Surrogate-model predictions

ML-r2SCAN+rVV10 gives lead telluride (110) [Fm3̄m] on top of copper gallium sulfide (110) [I4̄2d] a work per unit area to separate the interface into two free surfaces of 0.46 J/m2.